Neural-network predictions for real and hypothetical materials:

formula	space group	system	method	remark	result
Tl₃BSe₃	P2₁/m	silicon on the boron site (Si_B), under the most favorable growth conditions for the defect	ML-r2SCAN+rVV10 with HSE06 band edges	further charges may be stable	formation energy with the Fermi level at midgap 1.29 eV
TeO₂ (tellurium dioxide)	I4₁/amd	lithium at an interstitial site (Liᵢ), under the most favorable growth conditions for the defect	ML-r2SCAN with HSE06 band edges	further charges may be stable	formation energy with the Fermi level at midgap 0.56 eV
La₃MnAlS₇	P6₃	thallium on the lanthanum site (Tl_La)	an ML model of the study of a defect (r2SCAN, against HSE06's band edges)	further charges may be stable	defect formation enthalpy at mid-gap E_F under the growth conditions most favourable to the defect 0.32 eV
Mg₂Sc₂O₅	Cm	chromium on the magnesium site (Cr_Mg), under the most favorable growth conditions for the defect	ML-r2SCAN with HSE06 band edges	further charges may be stable	formation energy with the Fermi level at midgap -0.17 eV
alpha-dibismuth trimolybdenum dodecaoxide	-	rhodium on the bismuth site (Rh_Bi)	an ML model of the study of a defect (r2SCAN, against HSE06's band edges)	further charges may be stable	defect formation enthalpy at mid-gap E_F under the growth conditions most favourable to the defect 1.88 eV
BiSbSe₄	P1	vacant antimony site (Va_Sb), under the most favorable growth conditions for the defect	ML-r2SCAN with HSE06 band edges	further charges may be stable	formation energy with the Fermi level at midgap 0.78 eV
Fr₄Sr₃CaBi₄	Pm	vacant strontium site (Va_Sr), under the most favorable growth conditions for the defect	ML-r2SCAN with HSE06 band edges	further charges may be stable	formation energy with the Fermi level at midgap 1.64 eV
MoSeO	P-6m2	interstitial O, in the growth that favours it most	ML-r2SCAN+rVV10 with HSE06 band edges	further charges may be stable	formation energy with the Fermi level at midgap 2.72 eV
V₂NiRuSn₂	I4̄2d	iron on the tin site (Fe_Sn), under the most favorable growth conditions for the defect	ML-r2SCAN with HSE06 band edges	further charges may be stable	formation energy with the Fermi level at midgap 2.38 eV
Ba₃P₂S₇	C2/c	vacant sulfur site (Va_S), under the most favorable growth conditions for the defect	ML-r2SCAN+rVV10 with HSE06 band edges	further charges may be stable	formation energy with the Fermi level at midgap 0.84 eV
InS (indium monosulfide)	R3̄m	selenium on the sulfur site (Se_S), under the most favorable growth conditions for the defect	ML-r2SCAN+rVV10 with HSE06 band edges	further charges may be stable	formation energy with the Fermi level at midgap 0.03 eV
CeO2	Fm-3m	Tm on Ce's site, in the growth that favours it most	ML-r2SCAN with HSE06 band edges	further charges may be stable	formation energy with the Fermi level at midgap 0.76 eV